crystal  symmetry  theory  average ħω_LO [meV]
Al1 Cd1 S1 Sb1  R3m, #160  ML-r2SCAN+rVV10 and r2SCAN  33.4
Sc2ZnPtO6 (scandium zinc platinum oxide)  R3, #146  ML-r2SCAN meta-GGA  64.7